ML-r2SCAN+rVV10 gives Si₀.₈₃Al₀.₁La₀.₀₇O₀.₄₉N₀.₉₅ glass (remark: a learned potential made the glass) a Young's modulus of 180 GPa.
ML-r2SCAN+rVV10 predicts that C₁₅H₁₅ClN₂O₃ (space group P-1, triclinic) has a mean electron mass of 8 m_e.
ML-r²SCAN predicts that a (010)-oriented surface of AlO₅ScSi (space group Pna2₁, orthorhombic) has a surface energy of 1.2 J/m2.
ML-HSE06 predicts that an arsenic vacancy in AsO₃Tl₃ (space group R-3c, rhombohedral) (remark: further charges may be stable) has a transition level above valence band (0/-1) of 1.4 eV.